SH4V(SH3)O(PO4) (Cm) was studied in ML-r²SCAN+U+rVV10 and HSE06, where its high-frequency polarizability α<sub>∞</sub> equals 16.6 Å³ per formula unit. Within ML-r2SCAN, Sr4Y3F17 (P1) is found to have a high-frequency polarizability α<sub>∞</sub> of 24.4 Å³ per formula unit. Within ML-r2SCAN, In<sub>2</sub>BiSe<sub>4</sub> (I4/m, no. 87) is found to have a high-frequency polarizability α<sub>∞</sub> of 35.5 Å³ per formula unit. Zn3AsI3 (Pm) was studied in ML-HSE06, where its high-frequency polarizability α<sub>∞</sub> equals 29.8 Å³ per formula unit. SnNa<sub>2</sub>O<sub>2</sub> (P2<sub>1</sub>2<sub>1</sub>2<sub>1</sub>, no. 19) was studied in ML-HSE06, where its high-frequency polarizability α<sub>∞</sub> equals 9.5 Å³ per formula unit. Au<sub>2</sub>PtO<sub>5</sub> (P2<sub>1</sub>/m, no. 11) was studied in ML-r2SCAN, where its high-frequency polarizability α<sub>∞</sub> equals 18.5 Å³ per formula unit. Within ML-HSE06, CsYZnSi<sub>2</sub>Pd<sub>2</sub>S<sub>5</sub> (Cmcm, no. 63) is found to have a high-frequency polarizability α<sub>∞</sub> of 38.9 Å³ per formula unit. GaLi<sub>3</sub>SiO<sub>5</sub> (Pna2<sub>1</sub>, no. 33) was studied in ML-HSE06, where its high-frequency polarizability α<sub>∞</sub> equals 8.6 Å³ per formula unit. Within ML-r2SCAN, Ga<sub>2</sub>CaSr<sub>3</sub>BaO<sub>8</sub> (P-1, no. 2) is found to have a high-frequency polarizability α<sub>∞</sub> of 24.6 Å³ per formula unit. Mo<sub>2</sub>V<sub>4</sub>Sr<sub>5</sub>O<sub>21</sub> (P-1, no. 2) was studied in ML-HSE06, where its high-frequency polarizability α<sub>∞</sub> equals 49.2 Å³ per formula unit. Sn<sub>2</sub>Ag<sub>7</sub>Be<sub>4</sub>Y<sub>3</sub>Ca<sub>3</sub>S<sub>19</sub> (P2<sub>1</sub>/m, no. 11) was studied in ML-HSE06, where its high-frequency polarizability α<sub>∞</sub> equals 85 Å³ per formula unit. MoTl<sub>2</sub>I<sub>6</sub> (C2/m, no. 12) was studied in ML-HSE06, where its high-frequency polarizability α<sub>∞</sub> equals 53.5 Å³ per formula unit.